ML estimates for materials that may not exist (not simulated directly)

With ML-r2SCAN, we obtain for La5MgAs4PtRh5 (No. 115) an interband contribution to ε2 at 0.5 eV of 35.5.
Calculations on Pt2AlGe2 (P-3m1) with ML-r2SCAN yield an interband contribution to ε2 at 0.5 eV of 28.1.
With ML-r2SCAN, we obtain for CeMn3Cu3Ni2Rh (No. 12) an interband contribution to ε2 at 0.5 eV of 74.
With ML-r2SCAN, we obtain for AgRh2PtB (P4/mmm) an interband contribution to ε2 at 0.5 eV of 71.
Calculations on Sc2Ga8Al (No. 123) with ML-r2SCAN yield an interband contribution to ε2 at 0.5 eV of 112.
With ML-r2SCAN, we obtain for Ta3GeC (No. 63) an interband contribution to ε2 at 0.5 eV of 60.
Calculations on CaPtZn2 (No. 62) with ML-r2SCAN yield an interband contribution to ε2 at 0.5 eV of 74.
With ML-r2SCAN, we obtain for Hf6SiTe2 (No. 189) an interband contribution to ε2 at 0.5 eV of 57.